Estimates, from a fitted model

Columns: ML-estimated energy gap [eV]; ML-estimated thermal conductivity [W m⁻¹ K⁻¹]; ML-estimated θ_D [kelvins]
MgAlInSe, 1.18 13.0 230
CeBrO, 3.09 2.46 250
NaNdHgTe3, 1.41 0.58 140
Na9Sb4Te6As3Se12, 1.15 0.53 160
La3Zr6N11, 1.78 3.30 490
CrSe3, 0.51 2.48 230
In0.8Ga0.2N, 1.26 29.7 420
Ga0.42In1.58Se3, 1.98 0.92 190
N0.05Cs0.95H (Fm-3m), 3.51 1.14 120
CoSb4H16Cl2O16, 3.20 1.30 330
Ba1.92Nd0.04Ce0.04Sr0.03Mg0.97Ge2O7, 5.19 1.95 370
CsTi1.15W0.85O6, 3.18 1.61 360
KBi4I2Cl3O7, 2.63 0.74 170
CuCd0.04Mn0.96Cr4S8, 1.06 2.57 350
KLa2NbO6, 4.26 1.91 350
InFe2Bi2Se6Cl15, 1.88 0.60 150
RbCa4P3, 1.70 2.63 280
V0.1Co0.9AgO2 (R-3m), 1.58 5.5 350
Sr2MgCr0.7W0.3O6, 2.15 3.30 480
ordered Mg0.5Zn0.5Te, 2.70 4.35 210
Sr3S3O8Br, 5.18 1.43 320
SrK4(FeS3)2, 1.43 1.45 240
Ba0.1Ca0.9RuO3, 0.45 3.51 480
Cu1.82Ca0.1O0.99N0.09, 2.05 1.67 260